Values estimated by a neural network (not simulated directly):

[ML-DFT-HSE06] BiBr6Cr [P-1]: predicted bandgap energy = 2.54 eV
[ML-DFT-HSE06] AlGa35N36 [P3m1]: predicted bandgap energy = 3.27 eV
[ML-DFT-HSE06] ordered LaHf4.5Ti1.5C10 [Pm-3m]: predicted bandgap energy = 0.00 eV
[ML-DFT-HSE06] AsCeNZn [R-3m]: predicted bandgap energy = 0.93 eV
[ML-DFT-HSE06] Co3TeO8 [P1]: predicted bandgap energy = 1.27 eV
[ML-DFT-HSE06] Ca2FeO5Sc [Pmc2_1]: predicted bandgap energy = 3.77 eV
[ML-DFT-HSE06] BeCd2I8Zn2 [P2_1/m]: predicted bandgap energy = 3.28 eV
[ML-DFT-HSE06] AgCl6KMn [C2/c]: predicted bandgap energy = 1.12 eV
[ML-DFT-HSE06] Pd3Se4Sr [P-43n]: predicted bandgap energy = 0.10 eV
[ML-DFT-HSE06] K2Te4ZnZr [P2/m]: predicted bandgap energy = 0.23 eV
[ML-DFT-HSE06] RhRuS4 [P21/c]: predicted bandgap energy = 0.00 eV
[ML-DFT-HSE06] Al2BaCuHgTe6 [I-4m2]: predicted bandgap energy = 0.00 eV